Estimates for ideal, clean interfaces

Formula & Theory & Remark & Work of separation (WoS) [J/m2] \\
\hline
Im-3m Na(110) on Pmc21 InGaN2(100) [wurtzite (11-20)] & ML-predicted r2SCAN+rVV10 & this method failed a lab check: work of separation & 1.2 \\
Pm-3m ThTe(110) grown on P-4m2 InGaSb$_{2}$(100) [zincblende (110)] & ML-predicted r2SCAN+rVV10 & this method failed a lab check: work of separation & 1.2 \\
Pnma Ru2Si(100) on F-43m AlAs(110) & ML-predicted r2SCAN+rVV10 & this method failed a lab check: work of separation & 2.9 \\
Fm-3m Pb(110) grown on Pnma SrSnO$_{3}$(001) & ML-predicted r2SCAN+rVV10 & this method failed a lab check: work of separation & 0.8 \\
P4$_{2}$/mnm RuO$_{2}$(110) grown on Fm-3m Co(110) & ML-predicted r2SCAN+rVV10 & - & 2.5 \\
Pm-3m HoTl(110) on P4/mmm FePt(101) & ML-predicted r2SCAN+rVV10 & - & 3.1 \\
Cmcm CrB(010) grown on P6/mmm YB$_{2}$(11-20) & ML-predicted r2SCAN+rVV10 & - & 3.9 \\
P4/mmm PdHg(110) grown on P4$_{2}$/mnm RuO$_{2}$(100) & ML-predicted r2SCAN+rVV10 & - & 1.3 \\
Imma BaAg$_{2}$(011) grown on Fd-3m Fe$_{3}$O$_{4}$(111) & ML-predicted r2SCAN+rVV10 & - & 1.5 \\
P-3m1 BaMg$_{2}$Sb$_{2}$(0001) grown on P6$_{3}$mc BeO(0001)B & ML-predicted r2SCAN+rVV10 & - & 1.1 \\
I-42d CuInS$_{2}$(101) grown on Pnma Ca$_{2}$SiO$_{4}$(100) & ML-predicted r2SCAN+rVV10 & - & 1 \\
I4/m Hf$_{5}$Te$_{4}$(110) grown on I-42d CuBSe$_{2}$(110) & ML-predicted r2SCAN+rVV10 & this method failed a lab check: work of separation & 0.7 \\